# Estimates from a network trained on simulations for known or invented materials (not calculations)

AuIn5 in C2/m
functional: ML-DFT (r2SCAN)
colour CIELAB (L*): 93.8

V5Cu6Ca in Fddd
functional: ML-DFT (r2SCAN)
colour CIELAB (L*): 78.7

Ga3In2Mg4 in C2/m
functional: ML-DFT (r2SCAN)
colour CIELAB (L*): 93.5

Zr5C3Sb2 in R-3m
functional: ML-DFT (r2SCAN)
colour CIELAB (L*): 76.2

RuZn2MgCa3 in I-42m
functional: ML-DFT (r2SCAN)
colour CIELAB (L*): 81.3

PdMn5Sc2Si2 in P-6m2
functional: ML-DFT (r2SCAN)
colour CIELAB (L*): 76.6

AuPtLa2C in P4/mmm
functional: ML-DFT (r2SCAN)
colour CIELAB (L*): 74.6

AlCuCa2P2 in P-6m2
functional: ML-DFT (r2SCAN)
colour CIELAB (L*): 68.3

Au3CaY in I-4m2
functional: ML-DFT (r2SCAN)
colour CIELAB (L*): 77.1

Ca2GaBa2 in Cmc21
functional: ML-r2SCAN+rVV10
colour CIELAB (L*): 77.7

SnPdCaSi2 in I4mm
functional: ML-DFT (r2SCAN)
colour CIELAB (L*): 76.3

Cu5PdCa6 in Cmmm
functional: ML-DFT (r2SCAN)
colour CIELAB (L*): 84.3

Sn8RhLa2 in P4/mmm
functional: ML-DFT (r2SCAN)
colour CIELAB (L*): 85.4

Bi7Cu2In2Ba7 in Cmcm
functional: ML-r2SCAN+rVV10
colour CIELAB (L*): 71.2

Mg8NiPd2 in C2/m
functional: ML-DFT (r2SCAN)
colour CIELAB (L*): 86.8

MnAl3B2Mo in P3
functional: ML-DFT (r2SCAN)
colour CIELAB (L*): 74.4

RuV2SbO8 in Pnma
functional: ML-r2SCAN+U
colour CIELAB (L*): 51.5

Zn6Ag6Sr in Immm
functional: ML-DFT (r2SCAN)
colour CIELAB (L*): 90.9

SmRu9Si4 in I4/mcm
functional: ML-DFT (r2SCAN)
colour CIELAB (L*): 81.3

RhBa4GeTe2 in P2/m
functional: ML-r2SCAN+rVV10
colour CIELAB (L*): 63.3

Ca6Mg4Sn2Sb3Pd19 in I-4m2
functional: ML-DFT (r2SCAN)
colour CIELAB (L*): 78.8

TiPtCuZn in F-43m
functional: ML-DFT (r2SCAN)
colour CIELAB (L*): 76.4

PtMo2Rh in Pmm2
functional: ML-DFT (r2SCAN)
colour CIELAB (L*): 82.3

Ti4RhIr3 in I4/mmm
functional: ML-DFT (r2SCAN)
colour CIELAB (L*): 79.0

CuNiSr2P2 in P-6m2
functional: ML-DFT (r2SCAN)
colour CIELAB (L*): 64.5

Y3SeTe2 in Immm
functional: ML-DFT (r2SCAN)
colour CIELAB (L*): 64.3

Rh4PGa3 in Pm
functional: ML-DFT (r2SCAN)
colour CIELAB (L*): 76.0

CoRuY2 in Fm-3m
functional: ML-DFT (r2SCAN)
colour CIELAB (L*): 76.0

Sr2Rh3Au in R-3m
functional: ML-DFT (r2SCAN)
colour CIELAB (L*): 82.6

BaSr2Y3Ag6Sn8 in P-4m2
functional: ML-DFT (r2SCAN)
colour CIELAB (L*): 75.4

Hf3NiPd2Al3 in P-62m
functional: ML-DFT (r2SCAN)
colour CIELAB (L*): 79.6

Ti2CrTe2Pd9 in R-3
functional: ML-DFT (r2SCAN)
colour CIELAB (L*): 79.2